Values estimated by a neural network for materials that may not exist.

cubic SbMg₃ (No. 221)
functional: ML-r2SCAN
mean linear thermal expansion at 300 K: 25.1 ppm/K

YMo4N5 (C2/m)
functional: ML-r2SCAN
mean linear thermal expansion at 300 K: 6.7 ppm/K

orthorhombic chromium tungsten oxide (CrWO₄) (No. 65)
functional: ML-r2SCAN+U
mean linear thermal expansion at 300 K: 4.0 ppm/K

hexagonal strontium gadolinium magnesium germanide (SrGdMg₂Ge₂) (No. 194)
functional: ML-r2SCAN, quasi-harmonic to first order
mean linear thermal expansion at 300 K by r2SCAN: 14.2 10⁻⁶/K